These calculated values have been blurred a little, so none is exact

Mo on In's site next to a vacancy of In in bixbyite In2O3 was studied in approximate HSE06 (remark: the host may rearrange around Mo_In–v_In(+3)), where its binding energy of the +3 complex equals 1.39 eV. The Ca_Ga-Zn_Ga pair in wurtzite GaN was studied in approximate HSE06 (remark: the host may rearrange around Ca_Ga–Zn_Ga(+1)), where its ε(+1/-1) referenced to the valence band edge equals 0.8 eV.